Estimates for ideal, clean interfaces

Task: estimate the ML-r²SCAN+rVV10 result for Pm-3m Na3OCl(100) on P42/mnm MnO2(100).
Answer: interface separation energy 1.45 J/m^2

Task: estimate the ML-r²SCAN+rVV10 result for P4/mmm MnAl(001) on P63/mmc ScTe(10-11).
Answer: interface separation energy 2.12 J/m^2

Task: estimate the ML-r²SCAN+rVV10 result for a film of Li (100) on NiSi2 (110).
Answer: interface separation energy 1.93 J/m^2

Q: What does ML-r²SCAN+rVV10 give for a film of Ga (001) on Pd3Te2 (010)?
A: The interface separation energy is 1.89 J/m^2.

Q: What does ML-r²SCAN+rVV10 give for a film of Hf (10-11) on Bi3Se4 (0001)?
A: The interface separation energy is 3.29 J/m^2.

Task: estimate the ML-r²SCAN+rVV10 result for Ta2Si (112) with an Al (001) overlayer (remark: this method has passed no lab check, and failed one on pairs that react).
Answer: work of interfacial separation per unit area 3.2 J/m^2

Task: estimate the ML-r²SCAN+rVV10 result for a film of PtSi (011) on Sr3P4 (010) (remark: this method failed a lab check: work of separation).
Answer: interface separation energy 1.31 J/m^2

Q: What does ML-r²SCAN+rVV10 give for a film of SrIn2O4 (001) on SiO2 (100) [P4_12_12]?
A: The interface separation energy is 2.42 J/m^2.

Task: estimate the ML-r²SCAN+rVV10 result for a film of hexagonal BN (0001) on DyCl3 (010).
Answer: interface separation energy 0.24 J/m^2

Q: What does ML-r²SCAN+rVV10 give for a film of SrTiO3 (110) on LaGaO3 (001)?
A: The interface separation energy is 3.06 J/m^2.

Task: estimate the ML-r²SCAN+rVV10 result for a film of tetragonal YSi2 (001) on Nb (100).
Answer: interface separation energy 4.19 J/m^2

Q: What does ML-r²SCAN+rVV10 give for Ce(111) on ReB2(11−20) (rhenium diboride structure) (remark: this method has passed no lab check, and failed one on pairs that react)?
A: The work of interfacial separation per unit area is 4.23 J/m^2.

Task: estimate the ML-r²SCAN+rVV10 result for P4132 Mo3Al2C(110) on P21/m TaSe3(001).
Answer: interface separation energy 1.89 J/m^2

Task: estimate the ML-r²SCAN+rVV10 result for a film of Ni3Sn4 (100) on LaCuO3 (01-12).
Answer: interface separation energy 2.96 J/m^2

Task: estimate the ML-r²SCAN+rVV10 result for a film of W5Si3 (110) on PdTe (10-10).
Answer: interface separation energy 2.64 J/m^2

Task: estimate the ML-r²SCAN+rVV10 result for a film of HfB12 (111) on TmTl (111).
Answer: interface separation energy 3.5 J/m^2

Task: estimate the ML-r²SCAN+rVV10 result for a film of GaSb (100) on NiO (100).
Answer: interface separation energy 0.99 J/m^2

Q: What does ML-r²SCAN+rVV10 give for a film of LaPb3 (100) on bcc W (110)?
A: The interface separation energy is 2.59 J/m^2.

Q: What does ML-r²SCAN+rVV10 give for a film of Ba2PbO4 (110) on cubic C (110)?
A: The interface separation energy is 1.79 J/m^2.

Task: estimate the ML-r²SCAN+rVV10 result for a film of CaGeN2 (110) on Bi2Te2S (0001).
Answer: interface separation energy 0.38 J/m^2

Task: estimate the ML-r²SCAN+rVV10 result for a film of Cs2HgO2 (001) on MgO (100).
Answer: interface separation energy 0.23 J/m^2

Q: What does ML-r²SCAN+rVV10 give for a film of cubic GaN (110) on PbSe (110)?
A: The interface separation energy is 1.21 J/m^2.

Task: estimate the ML-r²SCAN+rVV10 result for a film of LuMg (111) on hexagonal MoS2 (0001) (remark: this method failed a lab check: work of separation).
Answer: interface separation energy 1.63 J/m^2

Q: What does ML-r²SCAN+rVV10 give for a film of CaMg2Sb2 (0001) on LaCuOSe (102)?
A: The interface separation energy is 0.86 J/m^2.